Surrogate-model predictions

Crystal & System & Functional & Binding energy (attraction positive) for Si_O(-2) + K_i(+1) → Si_O–K_i(-1) [eV] \\
\hline
bixbyite Y2O3 & nearest-neighbour pair of one Si atom in place of a host O atom and the K interstitial & ML-estimated HSE06 & 1.04 \\